Ba₈In₂₄Ga₃Sb₄Pd₂ in I4mm / ML-r²SCAN / interband imaginary permittivity ε″ at 0.75 eV: 48.7
Ag₄P₃Se₄ in P1̄ / ML-r2SCAN+rVV10 / ⟨ωph⟩: 169 cm⁻¹
Ho(HZrO2)3 in R3m / ML-r2SCAN shifted to the HSE06 gap (remark: 4f levels left out) / predicted absorption onset relative to the band gap: 0.248 eV
YCuSi in P63/mmc / ML-r²SCAN / root mean square (RMS) electron velocity on the Fermi surface: 4.07 ×10⁵ m/s